Surrogate-model predictions

With surrogate r²SCAN+rVV10, we obtain for CdP2 (100) with a HfW2 (100) overlayer (remark: this method failed a lab check: work of separation) an interfacial work of separation of 3.32 J/m².

Calculations on Li2CeN2 (0001) with a LaMg2 (111) overlayer with surrogate r²SCAN+rVV10 (remark: this method failed a lab check: work of separation) yield an interfacial work of separation of 0.85 J/m².

Calculations on P63/mmc Zr2InN(0001) on Fm-3m Al(110) with surrogate r²SCAN+rVV10 yield an interfacial work of separation of 3.44 J/m².

With surrogate r²SCAN+rVV10, we obtain for P4/mmm NbRu(101) on Imma Zn2SnO4(001) [spinel (100)] (remark: this method failed a lab check: work of separation) an interfacial work of separation of 3.01 J/m².

Calculations on trigonal La2O3 (01-11) with a Sb (0001) overlayer with surrogate r²SCAN+rVV10 (remark: this method failed a lab check: work of separation) yield an interfacial work of separation of 0.41 J/m².

Calculations on HfTe2 (0001) with a NdZn (111) overlayer with surrogate r²SCAN+rVV10 yield an interfacial work of separation of 1.48 J/m².

With surrogate r²SCAN+rVV10, we obtain for P42/mnm GeO2(100) on Pm-3m Mg3NF3(100) an interfacial work of separation of 1.16 J/m².

With surrogate r²SCAN+rVV10, we obtain for LaPt2 (111) with a TaIr3 (100) overlayer an interfacial work of separation of 4.18 J/m².

With surrogate r²SCAN+rVV10, we obtain for Nb3Sn (100) with a TiSi2 (010) [Cmcm] overlayer an interfacial work of separation of 3.51 J/m².

Calculations on C2/m CoGe(100) on Cmcm HfSi2(010) with surrogate r²SCAN+rVV10 yield an interfacial work of separation of 3.81 J/m².

Calculations on Ti5Si3 (0001) with a ZrTe (11-20) overlayer with surrogate r²SCAN+rVV10 yield an interfacial work of separation of 2.8 J/m².

With surrogate r²SCAN+rVV10, we obtain for V8N (100) with a Na (100) overlayer an interfacial work of separation of 1.34 J/m².

With surrogate r²SCAN+rVV10, we obtain for BaSnO3 (110) with a MgI2 (01-11) overlayer an interfacial work of separation of 0.86 J/m².

With surrogate r²SCAN+rVV10, we obtain for C2/m TaTe2(20-1) on P63/mmc Re(0001) an interfacial work of separation of 1.6 J/m².

With surrogate r²SCAN+rVV10, we obtain for In2Si2O7 (010) with a Ca2Nb2O7 (110) overlayer an interfacial work of separation of 0.91 J/m².

With surrogate r²SCAN+rVV10, we obtain for ThCu2P2 (10-11) with a CuRhO2 (01-12) overlayer an interfacial work of separation of 1.76 J/m².